Learned estimates of DFT results

At the ML-HSE06 hybrid DFT level, H at an interstitial site in GeMoSe2S2 (space group P-6m2) (remark: further charges may be stable) shows a transition level above valence band (+1/0) of 0.91 eV.

At the ML-r2SCAN meta-GGA level, amorphous iron-tantalum-nickel-boron (54 at.% Fe, 14 at.% Ta, 10 at.% Ni and 22 at.% B) (remark: a learned potential made the glass; the modulus is about 15% above a fully relaxed glass's) shows a Young's modulus of 177 GPa.

According to ML-r2SCAN+rVV10, Hg2ZnS2 (space group P-4m2) has an energy of formation of -0.34 eV/atom.

According to ML-RPBE, HfY4Br4 (110) (space group I4/m) has an adsorption energy of H by RPBE of -0.36 eV.

According to ML-r2SCAN+rVV10 on a learned potential's paths, Ga migration by the vacancy mechanism in ScGaAs2 (space group Pna21) (charge: 3, path: the easiest) has a migration barrier of 0.88 eV.

According to ML-HSE06 hybrid DFT, Ba6YTl(BO3)6 (space group R-3) has an electronic permittivity of 3.22.

At the ML model of the study of a defect (r2SCAN+rVV10, against HSE06's band edges) level, Al at an interstitial site in Cu2CdGeTe3Se (space group Cm) (remark: further charges may be stable) shows a defect's formation energy in mid-gap, under the growth that favours it of 2.90 eV.

According to ML-r2SCAN meta-GGA, Ti3OsIr (space group I4mm) has a bulk modulus of 218 GPa.

According to ML-r2SCAN on a learned potential's paths, Si vacancy migration in ScSi2 (space group P6/mmm) (path: the easiest) has a migration barrier of 0.29 eV.

According to ML-r2SCAN meta-GGA, CaLaN3 (space group Cmcm) has an energy of formation of -0.99 eV/atom.

According to ML-r2SCAN with HSE06's shift, melt-quenched amorphous Si33.9Mg2.2O51.8N12.1 (remark: a learned potential made the glass; this method failed a lab check) has an estimated Tauc gap of 5.88 eV.

At the ML-r2SCAN with HSE06 band edges level, the CaAu5/β-Ga2O3(100) metal-semiconductor junction (remark: this method failed a lab check) shows an electron barrier of 0.33 eV.

According to ML-r2SCAN with HSE06 band edges, the Au5Sn/ZnO(10-10) metal-semiconductor junction (remark: this method failed a lab check) has an electron barrier of 0.02 eV.

According to ML-HSE06 hybrid DFT, MgAlTaO4 (space group Cmcm) has an estimated band gap of 1.78 eV.

According to ML-r2SCAN+rVV10 with HSE06 band edges, orthorhombic BeSiN2(010) grown on tetragonal BAsO4(100) has a valence offset (film less substrate) of 2.54 eV.

According to ML-r2SCAN meta-GGA, the (0001) surface of AcMoN3 (space group R3c) has an ionization energy of 4.28 eV.

According to ML-r2SCAN with HSE06 band edges, a Zn substitutional on Ga in GaN (space group P63mc) (in the growth limit that most favours this defect) (remark: further charges may be stable) has a formation energy with Fermi level in mid gap of 1.53 eV.

According to ML-HSE06 hybrid DFT, C8H16Cu3N6O16 (space group P-1) has an estimated band gap of 3.84 eV.

According to ML-r2SCAN with HSE06 band edges, the LaPd5/ZnS(001) metal-semiconductor junction (remark: this method failed a lab check) has an electron barrier of 1.25 eV.

At the ML-r2SCAN meta-GGA level, Y4Rh2CuAg (space group R-3m) shows a plasma frequency of 5.02 eV.

According to ML-r2SCAN meta-GGA, Mg in hcp Co at 750 K has a free energy of segregation to grain boundaries of -0.45 eV.

At the ML-r2SCAN+rVV10 level, Sn2Y3PTe8 (space group Fdd2) shows an estimated band gap of 0.48 eV.

At the ML-r2SCAN meta-GGA level, Fr (space group Im-3m) shows a phonon-limited resistivity at 300 K of 12.0 μΩ cm.

At the ML-r2SCAN meta-GGA level, Ca4AgAu5 (space group P4/mmm) shows a plasma frequency of 5.83 eV.

At the ML-r2SCAN and r2SCAN+rVV10 level, Rb2Sm2Tm2PbSe8 (space group P-42m) shows an electronic permittivity of 6.32.

At the ML-r2SCAN+rVV10 with HSE06 band edges level, tetragonal SrZnF4(001) grown on rhombohedral NaLuS2(0001), lattice match 2 shows a valence offset (film less substrate) of -5.46 eV.

According to ML-r2SCAN with HSE06 band edges, interstitial Zn in MgZn2As2 (space group P-3m1) (in the growth limit that most favours this defect) (remark: further charges may be stable) has a formation energy with Fermi level in mid gap of 1.87 eV.

According to ML-r2SCAN meta-GGA, PdPt3Cu6 (space group P21/m) has a shear modulus of 58 GPa.

At the ML-r2SCAN+rVV10 level, melt-quenched amorphous Ca30.5B17.2O44.5N7.8 (remark: a learned potential made the glass) shows a density of 2.81 g/cm³.

According to ML-r2SCAN meta-GGA, In2W2N3 (11-20) (space group R3m) has a surface energy of 1.47 J/m2.

At the ML-r2SCAN+rVV10 level, CsRbPdBr4 (space group Pnnm) shows a mean electron mass of 1.24 m_e.

At the ML-r2SCAN+rVV10 level, monolayer MoSe2 on NiSi2(111) shows a unrelaxed work of separation of 0.39 J/m².